Values estimated by a neural network (not first-principles results)

When TaNi₂ on AlP (110) is calculated with ML-r²SCAN, the interface energy E_int is 1.01 J m⁻².
When amorphous As58Ga5Si5Se25Te7 is calculated with ML-r2SCAN+D3 (remark: a learned potential made the glass), the estimated energy gap excluding band tails is 1.39 eV.
When AuNi₂Se₄ (P1̄, #2) is calculated with ML-r2SCAN+rVV10, the K_0 is 55 GPa.
When Ru₂Fe₅ZnV₆Tm₃ (P1̄, #2) is calculated with ML-r²SCAN, the free-carrier plasma frequency is 2.07 eV.
We ran ML-r²SCAN on Cr3Ag on amorphous HfO2 with 2 O/nm² between them (remark: a learned potential made the glass; this method failed a lab check) and found that its effective workfunction Φ_eff is 4.13 eV.
When the (221) facet of Pt₃Ni₅ (Cmmm, #65) is calculated with ML-RPBE, the adsorption energy of atomic oxygen at the GGA-RPBE level is 0.37 eV.
We ran ML-r2SCAN with HSE06 band edges on a vacancy on the K sublattice in SrK₂P₄O₁₂ (I4̄, #82) (remark: further charges may be stable) and found that its charge-state transition level (0/−) referenced to the VBM is 1.83 eV.
When NbTa₂In₂Se₆ (R32, #155) is calculated with ML-r²SCAN, the shear elastic modulus is 22.0 GPa.
We ran ML-r²SCAN on the (210) facet of NbAc₂TlO₆ (Fm3̄m, #225) and found that its VBM depth below vacuum is 4.77 eV.
When Ti₁₂Nd₇LaO₃₆ (Pm, #6) is calculated with ML-HSE (remark: 4f levels left out), the estimated band gap is 4.30 eV.
We ran an ML model of a learned potential on amorphous Ge22Te78 and found that its specific mass is 5.37 g/cm³.
When glassy Si₁₇.₈Al₁₆.₅Ca₉.₁O₃₁.₂N₂₅.₅ is calculated with ML-r2SCAN+rVV10 (remark: a learned potential made the glass), the formation energy per atom (E_form) is -2.29 eV atom⁻¹.
We ran ML-r²SCAN on IrTaO5 (Cc) and found that its orientation-averaged linear expansion coefficient α(300 K) is 4.1 ppm/K.
When Ge₂SeS (Cmc2₁, #36) is calculated with ML-HSE, the estimated band gap is 1.42 eV.
When TlBiS2 (Pm) is calculated with ML-r²SCAN, the shear elastic modulus is 15.2 GPa.
We ran ML-G0W0 with spin-orbit coupling on Zn₂Ge₂AsP₃ (C2, #5) and found that its estimated band gap is 1.79 eV.
We ran ML-r²SCAN on CdHgRb₂F₆ (P3̄, #147) and found that its conduction-band effective mass is 0.52 mₑ.
We ran ML-r²SCAN on lithium zinc niobate (LiZnNbO₄) (P4₃22, #95) and found that its ε_elec from r2SCAN is 4.21.
We ran ML-RPBE on the (110) facet of Rh₃P (I4̄, #82) and found that its adsorption energy of atomic carbon at the GGA-RPBE level is 2.21 eV.
When K₂AgCsOF₂ (P2₁/c, #14) is calculated with ML-HSE, the estimated band gap is 3.13 eV.
We ran ML-r2SCAN+rVV10 with HSE06 band edges on I4/mcm CuAl2(110) on Pmn21 Cu2MgSiSe4(010) (remark: this method failed a lab check) and found that its Schottky barrier Φ_n is 0.90 eV.
We ran ML-r2SCAN and r2SCAN+rVV10 on Pt₃Rb₂Se₄ (R3, #146) and found that its ε_∞ is 7.26.
When the (100) facet of Fe₃CrP₄ (Pm, #6) is calculated with ML-r2SCAN+rVV10, the vacuum work function is 5.03 eV.
When the interface of GaAs₁₋ₓPₓ (x = 0.5625) with Si₁₋ₓGeₓ (x = 0.59375), pseudomorphic on Si₀.₆₈₇₅Ge₀.₃₁₂₅(001) is calculated with ML-HSE06 with spin–orbit coupling (remark: this method failed a lab check), the band offset CBM(Si₀.₄₀₆₂₅Ge₀.₅₉₃₇₅) − CBM(GaAs₀.₄₃₇₅P₀.₅₆₂₅) is -0.26 eV.